# Neural-network predictions for materials that may not exist (not first-principles results)

Task: estimate the ML-r2SCAN shifted to the HSE06 gap result for Y2Ho5Sc3Cd5O20 (#74) (remark: 4f levels left out).
Answer: estimated onset above band gap 0.412 eV

Task: estimate the ML-r2SCAN shifted to the HSE06 gap result for HfMg4AsN3 (Pbam).
Answer: estimated onset above band gap 0.453 eV

Q: What does ML-r2SCAN shifted to the HSE06 gap give for Sc4Cu4O4Se3S (#99)?
A: The estimated onset above band gap is 0.159 eV.

Q: What does ML-r2SCAN shifted to the HSE06 gap give for Rb2VO2F3 (#62)?
A: The estimated onset above band gap is 0.072 eV.

Q: What does ML-r2SCAN shifted to the HSE06 gap give for Y3O3(PO4) (#12)?
A: The estimated onset above band gap is 0.306 eV.

Q: What does ML-r2SCAN+rVV10 shifted to the HSE06 gap give for Tl3Mn2US6 (C2/m)?
A: The estimated onset above band gap is 0.224 eV.

Task: estimate the ML-r2SCAN+rVV10 shifted to the HSE06 gap result for B10H14O5 (#2).
Answer: estimated onset above band gap 0.081 eV

Q: What does ML-r2SCAN shifted to the HSE06 gap give for KYMo2O8 (#164)?
A: The estimated onset above band gap is 0.128 eV.